# Estimates from a network trained on simulations for possibly hypothetical materials (not first-principles results)

Calculations on MgPr2Te2Se2 (space group C2/c) with ML-r2SCAN and r2SCAN+rVV10 yield an electronic permittivity of 8.0.
With ML-DFT-HSE06, we obtain for Ni3(VO4)2 (space group Cmce) an electronic permittivity of 4.62.
With ML-DFT-HSE06, we obtain for GdZrO4 (space group P-1) an electronic permittivity of 4.14.
Calculations on Mn2Ge4BiMoO15 (space group P1) with ML-r2SCAN+U and HSE06 yield an electronic permittivity of 4.19.
With ML-DFT-r2SCAN, we obtain for La₂Zr₂O₅S₂ (space group I4/mmm, no. 139) an electronic permittivity of 4.98.
Calculations on CdGeCl6 (space group R3) with ML-DFT-r2SCAN yield an electronic permittivity by r2SCAN of 3.30.
Calculations on GeAlO(BO₃) (space group Pnma, no. 62) with ML-DFT-HSE06 yield an electronic permittivity of 3.44.
With ML-r2SCAN+U+rVV10 and HSE06, we obtain for Mg₃Mn₄CdCl₁₆ (space group Pnnm, no. 58) an electronic permittivity of 3.03.
With ML-DFT-r2SCAN, we obtain for La₃NbO₇ (space group C222₁, no. 20) an electronic permittivity by r2SCAN of 4.59.
Calculations on ZnAlAsS (space group R3m, no. 160) with ML-DFT-r2SCAN yield an electronic permittivity of 6.80.
Calculations on Sr₂Cu(AsO₄)₂ (space group Pmmm, no. 47) with ML-DFT-HSE06 yield an electronic permittivity of 2.85.
Calculations on Al₄Tl₂CdTe₈ (space group Cccm, no. 66) with ML-DFT-r2SCAN yield an electronic permittivity by r2SCAN of 7.94.